Properties predicted by machine learning for materials that may not exist.

Task: estimate the ML-HSE result for O on F's site in C26H32F2S2 (P-1) (remark: further charges may be stable).
Answer: acceptor ionization energy (−1/0) 2.28 eV